Estimates, from a fitted model

Columns: ML-estimated energy gap [eV]; ML-estimated average volume per atom [Å³]
Zn0.67Co0.33TeO4 | 2.7 11.56
Zn<sub>0.4</sub>Mg<sub>0.6</sub>CdS<sub>2</sub> | 3.2 23.0
Sr₂PrTe₅In | 1.4 34.0
Al<sub>0.36</sub>Ga<sub>0.64</sub>P | 2.4 20.4
Ba<sub>3</sub>Y<sub>2</sub>(AsS<sub>4</sub>)<sub>4</sub> | 2.5 25.5
P63mc Al0.05In0.95P | 1.5 25.2
Ba<sub>1.5</sub>Sr<sub>0.5</sub>ZnWO<sub>6</sub> | 3.6 13.33
Gd<sub>0.8</sub>Sc<sub>1.2</sub>Se<sub>3</sub> | 1.2 24.0
AgH | 2.0 11.25
Na<sub>3</sub>WS<sub>4</sub>F | 3.1 22.3
Mg<sub>0.75</sub>Al<sub>1.5</sub>Ir<sub>0.075</sub>Rh<sub>0.675</sub>O<sub>4</sub> | 2.8 9.60
Y<sub>0.81</sub>Sb<sub>0.19</sub>O | 1.3 16.79
BaI10O15 | 2.5 19.57
KNd(BrO<sub>3</sub>)<sub>4</sub> | 5.0 16.20
Cs<sub>4</sub>Cu<sub>3</sub>Se<sub>14</sub> | 1.3 31.0
RbAgZnS2 | 2.9 24.1
BaGa<sub>2</sub>Se<sub>3</sub>S | 3.3 27.7
CdKLaSe<sub>3</sub> | 2.6 30.3
CsCdPSe<sub>3</sub> | 2.3 31.1
Rb<sub>0.02</sub>Na<sub>0.98</sub>Cl | 8.4 22.8
Cd0.99Tb0.01O | 2.5 13.03
CdGa4As4S | 1.4 23.1
Bi<sub>2</sub>Hg<sub>2</sub>O<sub>3</sub>Se<sub>2</sub> | 1.2 20.2
SnPbSe<sub>3</sub> | 0.66 26.7
LaSbTe<sub>2</sub>O | 0.64 27.0
CsNdZn<sub>4</sub>Se<sub>6</sub> | 2.4 26.4
SrGa<sub>2</sub>Se<sub>2</sub>S<sub>2</sub> (Cccm, orthorhombic) | 3.4 25.1
Cu0.3Mg0.7AuF5 | 2.9 13.64
Cs3NaSi6 | 1.3 31.6
Ga<sub>1.66</sub>Cu<sub>0.34</sub>Se<sub>2.1</sub> | 1.8 23.3
La<sub>4</sub>FeBi<sub>0.2</sub>Sb<sub>1.8</sub>S<sub>10</sub> | 1.0 23.3
Li0.4Ag1.6ZnGeS4 | 2.5 21.0